According to ML-r²SCAN with HSE06 band edges, PtSn on a ZnO (000$\bar{1}$) substrate (remark: this method failed a lab check) has a Schottky barrier Φ$_n$ of 0.4 eV.

At the ML model of the study of adsorption in HSE06 (starting from r²SCAN's structures) level, the NiCoNb2C6(101) surface (Cm, No. 8) shows a H adsorption energy (HSE06) of -0.6 eV.

According to ML-r²SCAN+rVV10, K$_2$Li$_2$PuS$_4$ (C2/m) (temperature: 300) has an average lattice thermal conductivity κ$_L$ at 300 K without isotope scattering (Boltzmann transport equation, r2SCAN) of 2.4 W/m-K.

At the ML-r²SCAN+rVV10 with HSE06 band edges level, chromium replacing gallium in Ga$_2$AlSb$_3$ (I$\bar{4}$m2) (remark: further charges may be stable) shows an E(0/−) - E$_{VBM}$ of 0.5 eV.

At the ML-DFT-r2SCAN level, Cs$_3$BaBiZrSe$_3$ (P2$_1$/c) (temperature: 300) shows an average lattice thermal conductivity κ$_L$ at 300 K without isotope scattering (Boltzmann transport equation, r2SCAN) of 0.26 W/m-K.

According to ML-DFT-r2SCAN, Ni$_2$Cd$_3$Si (Fd$\bar{3}$m) has an ω$_p$ of 4.2 eV.

At the ML-r²SCAN with HSE06 band edges level, Ag3In on AlN(0001) (remark: this method failed a lab check) shows a Schottky barrier Φ$_n$ of 2.1 eV.

At the ML-r²SCAN+rVV10 level, (HfO$_2$)$_{0.36}$(TiO$_2$)$_{0.25}$(TeO$_2$)$_{0.23}$(PbO)$_{0.16}$ glass (remark: a learned potential made the glass) shows a ΔE$_{form}$ of -2.7 eV per atom.

At the ML-DFT-r2SCAN level, Pd$_2$Sn (P$\bar{6}$2m) shows a resistivity ρ at 300 K of 13 μΩ cm.

At the ML-DFT-r2SCAN level, La at infinite dilution in body-centered tetragonal In shows a heat of solution ΔH$_{sol}$ from the pure element of -1.9 eV.

At the ML-DFT-PBEsol level, the (11-20) surface of Ta2TiSnPt6 (P-62m) shows a workfunction of 4.8 eV.

According to ML-r²SCAN and PBEsol+U, NaYAg$_3$Sc$_3$Se$_8$ (R$\bar{3}$m) has a static relative permittivity of 22.

According to ML-r²SCAN+rVV10, amorphous P53Si9Te31Se7 (remark: a learned potential made the glass) has a Young's modulus (Y) of 23 GPa.

At the ML-r²SCAN+rVV10 level, Al$_{30}$Ge$_{21}$Te$_{49}$ glass (at.%) (remark: a learned potential made the glass) shows a ΔE$_{form}$ of -0.2 eV per atom.

At the ML-r²SCAN with HSE06's shift level, (TeO$_2$)$_{0.67}$(GeO$_2$)$_{0.22}$(PbO)$_{0.11}$ glass (remark: a learned potential made the glass; this method failed a lab check) shows a predicted E$_g$ (Tauc) of 3.7 eV.

At the ML-DFT-r2SCAN level, CeAsP$_4$ (10$\bar{2}$) (P2$_1$/m) (from the bulk band edges) shows an IP of 4.6 eV.